Estimated by a model fitted to DFT

* Fm-3m Co(111) on Fm-3m LaTe(100): ML-predicted r²SCAN+rVV10 interface separation energy 2.04 J/m²
* Fm-3m ScSb(100) on Pm-3m LuMg(100): ML-predicted r²SCAN+rVV10 interface separation energy 1.91 J/m²
* I4/mcm Nb5Ge3(211) on P-3m1 NiTe2(0001): ML-predicted r²SCAN+rVV10 interface separation energy 1.98 J/m²
* P6/mmm YSi2(10-11) on Fm-3m Pd(111): ML-predicted r²SCAN+rVV10 interface separation energy 3.8 J/m²
* Mo3Ga (111)/LaOS (110) junction: ML-predicted r²SCAN+rVV10 (remark: this method failed a lab check: work of separation) interface separation energy 2.52 J/m²
* IrO2 (110)/FeAl3Si2 (100) junction: ML-predicted r²SCAN+rVV10 interface separation energy 3.31 J/m²
* Sr3SnO (100)/Co2Si (100) junction: ML-predicted r²SCAN+rVV10 interface separation energy 2.56 J/m²
* Ti5Se4 (110)/PtGe2 (010) junction: ML-predicted r²SCAN+rVV10 interface separation energy 1.06 J/m²
* Cu3Ge (001)/Ta3B2 (111) junction: ML-predicted r²SCAN+rVV10 interface separation energy 3.94 J/m²
* CsAu (100)/AgCoO2 (10-10) junction: ML-predicted r²SCAN+rVV10 interface separation energy 0.83 J/m²
* FePd (101)/Cu2S (102) junction: ML-predicted r²SCAN+rVV10 (remark: this method failed a lab check: work of separation) interface separation energy 1.63 J/m²
* Pm-3m MgAu(110) on Pm-3m CoGa(110): ML-predicted r²SCAN+rVV10 interface separation energy 2.41 J/m²
* NbBO4 (110)/Ge (100) junction: ML-predicted r²SCAN+rVV10 interface separation energy 0.81 J/m²
* TiAl (001)/TbAs (100) junction: ML-predicted r²SCAN+rVV10 interface separation energy 3.03 J/m²
* Zr3Te (100)/Al (100) junction: ML-predicted r²SCAN+rVV10 interface separation energy 2.65 J/m²
* C2/m TaSb2(10-1) on P63/mmc Hf(10-11): ML-predicted r²SCAN+rVV10 interface separation energy 2.55 J/m²